Surrogate-model predictions (not calculations).

We ran ML-HSE on a Sb self-interstitial in InAl4Sb5 [Imm2] (remark: further charges may be stable) and found that its ε(0/-1) − E_v is 0.8 eV.

We ran ML-r²SCAN on Ba5LaSnRuO10 [P-4] and found that its electronic contribution to the dielectric constant is 4.6.

We ran ML-r²SCAN on CaInBi3RhO10 [Pm] and found that its plasma energy ħω_p is 1.0 eV.

We ran ML-r²SCAN on BiAsTe [Pmn2_1] and found that its plasma energy ħω_p is 2.0 eV.

When F-43m CdTe(110) on P-3m1 CaMg2As2(0001) is calculated with ML-r2SCAN+rVV10 with HSE06 band edges, the VBM of the film relative to the substrate is -0.6 eV.

When Sr2BiTlSe5 [Cmc2_1] is calculated with ML-r2SCAN+rVV10, the effective mass of holes is 0.8 m0.

We ran ML-r2SCAN+rVV10 with HSE06 band edges on a film of PbClF(001) on TlErS2(0001) (remark: 4f levels left out) and found that its VBM of the film relative to the substrate is -3.8 eV.

When Li9N2Br3 [Cmc2_1] is calculated with ML-r²SCAN, the conduction-band effective mass is 0.4 m0.

We ran ML-r2SCAN+rVV10 with HSE06 band edges on Pb(001) on CaWO4(112) (scheelite structure) and found that its φ_Bn is 1.1 eV.

We ran ML-r²SCAN on AlBa on amorphous ZrO2 with 7 O/nm² between them (remark: a learned potential made the glass; this method failed a lab check) and found that its effective workfunction Φ_eff is 3.5 eV.

When InAuSc2O4 [P-6m2] is calculated with ML-r²SCAN (remark: without LO-TO splitting), the top zone-centre optical mode is 658 cm-1.

When single-layer SnO supported on AuAl2(111) is calculated with ML-r2SCAN+rVV10 with HSE06 band edges (remark: this method failed a lab check), the φ_Bn is 1.6 eV.